Compound; Theory; Remark; Predicted Tauc gap [eV]
amorphous Al0.69Y0.23Sc0.08OxNy (N/(N+O) = 0.45); ML-r2SCAN with HSE06's shift; "a learned potential made the glass; this method failed a lab check"; 4.1
amorphous Nb0.41Ti0.39Ta0.2O2.305; ML-r2SCAN with HSE06's shift; "a learned potential made the glass; this method failed a lab check"; 4.1
amorphous Sn0.59Ge0.22W0.19O2.19; ML-r2SCAN with HSE06's shift; "a learned potential made the glass; this method failed a lab check"; 3.5
amorphous Co92Sn8 oxide; ML-r2SCAN with HSE06's shift; "a learned potential made the glass; this method failed a lab check"; 3.5
amorphous Ge40In8Te52; ML-r2SCAN with HSE06's shift; "a learned potential made the glass; this method failed a lab check"; 0.4
amorphous Co76Al24 oxynitride with 19% N; ML-r2SCAN with HSE06's shift; "a learned potential made the glass; this method failed a lab check"; 3.5
amorphous As34Ga12Sb54; ML-r2SCAN with HSE06's shift; "a learned potential made the glass; this method failed a lab check"; 0.3
amorphous B0.45K0.37Hf0.18OxNy (N/(N+O) = 0.16); ML-r2SCAN with HSE06's shift; "a learned potential made the glass; this method failed a lab check"; 4.8
amorphous Si0.88Ca0.06Al0.06O1.91; ML-r2SCAN with HSE06's shift; "a learned potential made the glass; this method failed a lab check"; 7.3
amorphous Al0.38Si0.27Hf0.24La0.11OxNy (N/(N+O) = 0.5); ML-r2SCAN with HSE06's shift; "a learned potential made the glass; this method failed a lab check"; 4.1
amorphous As29Ge13Te58; ML-r2SCAN with HSE06's shift; "a learned potential made the glass; this method failed a lab check"; 0.7
amorphous Ag11S7Se82; ML-r2SCAN with HSE06's shift; "a learned potential made the glass; this method failed a lab check"; 1.0
amorphous Si11In5Te7S77; ML-r2SCAN with HSE06's shift; "a learned potential made the glass; this method failed a lab check"; 1.7
amorphous Ge29Si25Se46; ML-r2SCAN with HSE06's shift; "a learned potential made the glass; this method failed a lab check"; 1.2
amorphous Si0.74Ti0.11Zr0.12B0.03O1.985; ML-r2SCAN with HSE06's shift; "a learned potential made the glass; this method failed a lab check"; 5.0
amorphous La18P18S7Se57; ML-r2SCAN with HSE06's shift; "a learned potential made the glass; this method failed a lab check"; 2.1